formula & symmetry & system & theory & remark & result \\
\hline
LaMgZrSi & P4mm & - & ML-DFT (r2SCAN) & - & formation energy from the elements -0.41 eV/atom \\
VTe$_2$/1L-SnSe contact & - & - & ML-r²SCAN+rVV10 with HSE06 band edges & this method failed a lab check & Φ$_{Bn}$ 1.34 eV \\
I-42d MgGeP2(100) on I41/amd ScVO4(100) & - & - & ML-r²SCAN+rVV10 with HSE06 band edges & - & valence band discontinuity ΔE$_v$ (positive if higher in MgGeP$_2$) 3.22 eV \\
amorphous Ga15As7Sb78 & - & - & ML-hybrid DFT (HSE06) & a learned potential made the glass & predicted band gap (tail states excluded) 1.32 eV \\
KTaO$_3$/LaAl$_{0.5}$Sc$_{0.5}$O$_3$ heterojunction (substrate: KNbO$_3$(001)) & - & - & an ML model of a dielectric-dependent hybrid with spin–orbit coupling & this method failed a lab check & conduction band discontinuity ΔE$_c$ (positive if higher in LaAl$_{0.5}$Sc$_{0.5}$O$_3$) 2.64 eV \\
Nb$_2$RuAu(112) surface & P4/mmm & - & ML-DFT (r2SCAN) & - & surface formation energy 2.12 J/m2 \\
Li$_2$HfSe$_2$S & Immm & neutral Li vacancy, Li-rich & ML-DFT (r2SCAN) & - & formation energy E$_f$ 2.90 eV \\
amorphous lanthanum magnesium boron oxide (La$_{0.57}$Mg$_{0.36}$B$_{0.07}$O$_{1.32}$) & - & - & ML-r²SCAN+rVV10 & a learned potential made the glass & mass density ρ$_m$ 5.31 g/cm³ \\
amorphous Ni31Ti31Al18Zr20 & - & - & ML-DFT (r2SCAN) & a learned potential made the glass & mass density ρ$_m$ 5.94 g/cm³ \\
SrSi on SiGe(110) & - & - & ML-r²SCAN with HSE06 band edges & this method failed a lab check & Φ$_{Bn}$ 0.70 eV \\
Co$_2$RuGa$_4$ & Fm-3m & - & ML-DFT (r2SCAN) & - & shear modulus of elasticity 75 GPa \\
amorphous hafnium lanthanum tantalum oxide (Hf$_{0.54}$La$_{0.26}$Ta$_{0.2}$O$_{1.97}$) & - & - & ML-r²SCAN+rVV10 & a learned potential made the glass & mass density ρ$_m$ 8.30 g/cm³ \\
CsMn3Bi5 & P6/mmm & (21-31) surface & ML-r²SCAN+rVV10 & - & work function Φ 3.73 eV \\
PdBi$_2$/1L-ZrS$_3$ contact & - & - & ML-r²SCAN+rVV10 with HSE06 band edges & this method failed a lab check & Φ$_{Bn}$ 0.06 eV \\
SrRuSi$_2$(010) surface & Cmcm & - & ML-DFT (r2SCAN) & - & surface formation energy 0.94 J/m2 \\
Ba$_5$Mg$_4$Si$_4$ & I4/m & - & ML-DFT (r2SCAN) & - & formation energy from the elements -0.36 eV/atom \\